| formula | symmetry | case | theory | remark | result |
|---|---|---|---|---|---|
| NbPtSi on GaSb(110) | - | - | ML-DFT (r2SCAN) | - | γ_int 1.0 J/m² |
| Ge₀.₉₆₈₇₅Si₀.₀₃₁₂₅–Ge₀.₃₇₅Si₀.₆₂₅ heterointerface on Si(110) | - | - | ML-HSE06+SOC | this method failed a lab check | ΔEc (Si₀.₆₂₅Ge₀.₃₇₅ relative to Si₀.₀₃₁₂₅Ge₀.₉₆₈₇₅) -0.1 eV |
| NaMg2AlTe4 | Pc | (010) surface | ML-r²SCAN+rVV10 | - | E_surf 0.4 J/m² |
| amorphous Si₀.₄₆Al₀.₃₂Sr₀.₁₃Y₀.₀₉O₁.₆₆₅ | - | - | ML-DFT (r2SCAN) | a learned potential made the glass | E_form -3.1 eV atom⁻¹ |
| orthorhombic CaYAg₁₀(2 1 2) | Pmmm | - | ML-DFT-PBEsol | - | WF 3.8 eV |
| tetragonal Zr₂Ag₂Al(1 1 0) | P4mm | - | ML-DFT (r2SCAN) | - | r²SCAN ΔE_ads(H) -1.0 eV |
| orthorhombic Ti₃Au₄Zn₂ | Amm2 | neutral vacant zinc site (VZn), in the zinc-rich limit | ML-DFT (r2SCAN) | - | formation energy E_f 1.4 eV |
| amorphous Ge35Te33S32 | - | - | ML-r²SCAN+rVV10 | a learned potential made the glass | density 4.3 g/cc |
| triclinic ordered Ba₀.₅Sr₀.₅Te₀.₂₅S₀.₇₅ | P1 | 300 K | ML-r²SCAN+rVV10 | - | monoisotopic lattice thermal conductivity 2.9 W/m-K |
| CeIrSe3 | P-31c | - | ML-HSE06+D3 | - | total (electronic + ionic) dielectric constant 26 |
| TaS₂Br₂ homobilayer | - | - | ML-r²SCAN+rVV10 | this method failed a lab check | interfacial work of separation 0.22 J/m² |
| orthorhombic Sc₄SbO₃ | Cmmm | - | ML-r²SCAN+rVV10 | - | plasma energy 3.3 eV |
| β-Ga₁.₇₅In₀.₂₅O₃–β-AlGa₀.₅In₀.₅O₃ heterointerface on β-Al₀.₅In₀.₂₅Ga₁.₂₅O₃(010) | - | - | an ML model of a dielectric-dependent hybrid+SOC | this method failed a lab check | ΔEv (β-In₀.₂₅Ga₁.₇₅O₃ relative to β-AlIn₀.₅Ga₀.₅O₃) 0.0 eV |
| tetragonal HfSn₃O₈(1 1 0) | P4̄2₁m | - | ML-DFT (r2SCAN) | - | E_vac − E_VBM 7.7 eV |
| (Na,Sr)Ox-inserted amorphous SiO₂/HfO₂ (inserted cations: 75% Na, 25% Sr) | - | - | ML-DFT (r2SCAN) | a learned potential made the glass; this method failed a lab check; the HfO2 is largely crystalline | threshold voltage shift ΔVth -1.53 V |
| tetragonal Sr₃MgFe₄Ni₄As₈ | I4̄m2 | - | ML-DFT (r2SCAN) | - | plasma energy 2.0 eV |
| La7GaO12 | C2/c | Ti on O's site | ML-r²SCAN with HSE06 band edges | further charges may be stable | ε(0/+1) − Ev 3.8 eV |
| monoclinic Sc₈SiTe₃ | Pm | - | ML-r²SCAN+rVV10 | - | G-modulus 46 GPa |
| HfO₂–crystalline WZrN₂ interface, with 7 interfacial O atoms per nm² | - | - | ML-DFT (r2SCAN) | a learned potential made the glass; this method failed a lab check | effective work function 4.6 eV |
| Rb2S2 | P-62m | - | ML-hybrid DFT (HSE06) | - | ion-clamped dielectric constant 2.9 |
| tetragonal LiIn₃Sb₂Te₂ | P4̄m2 | - | ML-r²SCAN+rVV10 | - | heat of formation -0.5 eV atom⁻¹ |
| HfO₂–W₃Os interface | - | - | ML-DFT (r2SCAN) | a learned potential made the glass; this method failed a lab check | effective work function 4.0 eV |
| tetragonal Mg₃Al₆Te₈O₄ | I4̄ | neutral vacant tellurium site (VTe), in the tellurium-rich limit | ML-r²SCAN+rVV10 | - | formation energy E_f 3.2 eV |
| cubic ordered Hg₀.₇₅Cd₀.₂₅Te | P4̄3m | Hg–Cd antisite pair, charge: 0 | ML-r²SCAN+rVV10 | - | defect formation energy E_form of a closely spaced antisite pair 0.0 eV |
| tetragonal Y₅P₂Zn | I4/mcm | - | ML-DFT (r2SCAN) | - | G-modulus 40 GPa |
| orthorhombic AcBrF₂ | Pmmm | - | ML-hybrid DFT (HSE06) | - | estimated band gap 6.2 eV |
| amorphous Si₀.₇₃Al₀.₁₇Ta₀.₁OxNy (N/(N+O) = 0.07) | - | - | ML-DFT (r2SCAN) | a learned potential made the glass | estimated energy gap including band tails 3.4 eV |
| monoclinic K₃Ca₃Ti₄P₂O₁₈ | P2 | - | ML-DFT (r2SCAN) | without LO-TO splitting | highest phonon wavenumber at q = 0 (without LO–TO splitting) 1098 cm^-1 |
| rhombohedral Sn₂Ge₂Sb₅ | R3m | - | ML-r²SCAN+rVV10 | - | K0 38 GPa |
| VCl₃ homobilayer | - | - | ML-r²SCAN+rVV10 | this method failed a lab check | interfacial work of separation 0.20 J/m² |
| tetragonal Ca₉La₄Zn₁₄Pt(0 0 1) | I4̄m2 | - | ML-DFT (r2SCAN) | - | E_surf 0.7 J/m² |
| Si₀.₂₁₈₇₅Ge₀.₇₅Sn₀.₀₃₁₂₅–Ge₀.₁₂₅Si₀.₈₇₅ heterointerface on Si₀.₅Ge₀.₅(001) | - | - | ML-HSE06+SOC | this method failed a lab check | ΔEc (Si₀.₈₇₅Ge₀.₁₂₅ relative to Si₀.₂₁₈₇₅Ge₀.₇₅Sn₀.₀₃₁₂₅) -0.5 eV |